A fitted model's guesses for possibly hypothetical materials

With ML-r2SCAN+rVV10 with HSE06 band edges, we obtain for a Mo (110)/ZnTiO3 (10−14) stack an electron barrier of 1.1 eV.
Calculations on Mg(0001) on TiO2-ended BaTiO3(001) (cubic perovskite structure) with ML-r2SCAN+rVV10 with HSE06 band edges yield an electron barrier of -0.2 eV.
With ML-r2SCAN+rVV10 with HSE06 band edges, we obtain for a Na (110)/rutile-structured GeO2 (100) stack an electron barrier of -0.3 eV.
With ML-r2SCAN+rVV10 with HSE06 band edges, we obtain for an Os (0001)/LiYF4 (101) stack an electron barrier of 4.5 eV.
Calculations on a CuAu (101)/Li-terminated LiAlO2 (101) stack with ML-r2SCAN+rVV10 with HSE06 band edges yield an electron barrier of 3.2 eV.
Calculations on Ir(001) on YPO4(100) (zircon structure) with ML-r2SCAN+rVV10 with HSE06 band edges yield an electron barrier of 4.3 eV.
With ML-r2SCAN+rVV10 with HSE06 band edges, we obtain for a NiAl (110)/YVO4 (110) stack an electron barrier of 0.3 eV.
With ML-r2SCAN+rVV10 with HSE06 band edges, we obtain for a Pt (111)/SrF2 (110) stack an electron barrier of 5.3 eV.
Calculations on Sn(100) on LaAlO3(10−14) (rhombohedral perovskite structure) with ML-r2SCAN+rVV10 with HSE06 band edges yield an electron barrier of 1.4 eV.
With ML-r2SCAN+rVV10 with HSE06 band edges, we obtain for a Pb (111)/rutile-structured TiO2 (100) stack an electron barrier of 0.3 eV.
With ML-r2SCAN+rVV10 with HSE06 band edges, we obtain for Cu(001) on TiO2(110) (brookite structure) an electron barrier of 0.4 eV.
With ML-r2SCAN+rVV10 with HSE06 band edges, we obtain for a NiAl (110)/ZnTiO3 (10−14) stack an electron barrier of 1.2 eV.
With ML-r2SCAN+rVV10 with HSE06 band edges, we obtain for a Co (0001)/BaO (001) stack an electron barrier of 1.3 eV.
With ML-r2SCAN+rVV10 with HSE06 band edges, we obtain for a W (110)/Sr-terminated SrSnO3 (010) stack an electron barrier of -0.2 eV.
With ML-r2SCAN+rVV10 with HSE06 band edges, we obtain for Ru(0001) on CaF2(110) (fluorite structure) an electron barrier of 4.3 eV.
With ML-r2SCAN+rVV10 with HSE06 band edges, we obtain for a Cu3Au (111)/LiF (110) stack an electron barrier of 6.2 eV.